Calculated results with some random noise added

compound, space group, system, method, remark, result
Al2O3, C2/m, "+4 state of Si_int, θ-phase", approximate r2SCAN, "In r2SCAN a form with the displaced host atom further from the guest, or the host further rearranged, lies up to 0.2 eV below the lowest compact form", migration barrier (along [0 1 0]) 0.7 eV
ZnTe, -, "Si(i) [0], zinc-blende", approximate r2SCAN, -, energy barrier for diffusion (excluding formation) (in all three dimensions) 0.76 eV